Approximate values: calculated results with some random noise added.

The approximate r2SCAN migration energy along [0 0 1] for diffusion of interstitial Sn in disilicon dinitride oxide (Cmc2₁, orthorhombic, q = +2) is 0.8 eV.
The approximate r2SCAN data give the (0 0 1) in-plane migration barrier for the Ca–vacancy pair moving on the Ga sublattice in gallium(III) nitride (q = -4) (remark: The guest and the vacancy have formal charges of one sign, so they may repel, and be kept together only by the definition) as about 2.38 eV.
System: N migration by the interstitial mechanism in SiC (P63mc, 4H, charge -1); functional: approximate HSE06; (0 0 1) in-plane migration barrier: 2.4 eV.
The table lists the approximate r2SCAN 3D migration barrier for the In–vacancy pair moving on the Sc sublattice in scandium(III) oxide (Ia-3, bixbyite, q = -3) as about 2.39 eV.
As for diffusion of interstitial He in germanium oxide (P3₁21, α-quartz, q = 0), the migration energy along [0 0 1] with approximate HSE06 comes out at about 0.4 eV.
Using approximate r2SCAN, we find that the 3D migration barrier for Hf migration by the vacancy mechanism in BN (F-43m, zinc-blende, on B's site, paired with a vacancy of B, charge -2) is about 5.2 eV.
[approximate r2SCAN] The (0 0 1) in-plane migration barrier for diffusion of interstitial La in yttrium oxide fluoride (R-3m, rhombohedral, q = +3) (remark: In r2SCAN the search met a form with two or more host atoms on other elements' sites, 3.7 eV under the path's top) is about 3.61 eV.
At the approximate r2SCAN level, the 3D migration barrier for the Ag–vacancy pair moving on the Ni sublattice in nickel monosilicide (Pnma, orthorhombic) is 1.96 eV.
We consider Ar migration by the interstitial mechanism in GeO2 (P3121, α-quartz, charge 0), for which the approximate HSE06 migration energy along [0 0 1] is about 0.34 eV.
The 3D migration barrier for diffusion of interstitial Cl in zinc telluride (q = +1) (remark: The final single points moved r2SCAN's barrier by -0.15 eV, so it depends on the k-points, or on which electronic state a run finds), according to approximate HSE06, is about 0.78 eV.
According to approximate r2SCAN, the 3D migration barrier for the Ta–vacancy pair moving on the Cu sublattice in copper equals about 0.79 eV.
The value we adopt for the approximate r2SCAN 3D migration barrier of diffusion of interstitial Co in gallium(III) phosphide (q = 0, unpaired electrons: 1) (remark: The search reached its limit of time before it had tried every likely hop, so a lower path is likelier than usual) is about 0.41 eV.
At the approximate HSE06 level, the 3D migration barrier for diffusion of interstitial Mg in zinc(II) selenide (q = +2) is 0.5 eV.
Applied to diffusion of interstitial Ni in zirconium orthosilicate (I4₁/amd, zircon-type, q = +2, unpaired electrons: 2), approximate HSE06 gives the migration energy along [0 0 1] as about 0.60 eV.
